Properties predicted by machine learning for materials that may not exist

Q: What does ML-DFT (r2SCAN) give for CsK2AlO3 in C2/m (temperature: 300)?
A: The mean lattice thermal conductivity with one isotope of each element at 300 K by the Boltzmann equation in r2SCAN is 1.23 W/(m K).

Q: What does ML-DFT (r2SCAN) give for Au2ZnSi4 in R-3m?
A: The plasma frequency is 5.45 eV.

Q: What does ML-r2SCAN+rVV10 with HSE06 band edges give for LaBO3(101) [Pnma] covered by AlGa3N4(010) [Cm] [wurtzite (11-20)]?
A: The valence offset (film less substrate) is 1.81 eV.

Q: What does ML-DFT (r2SCAN) give for SnCr2Se5 in #36?
A: The shear modulus is 21.2 GPa.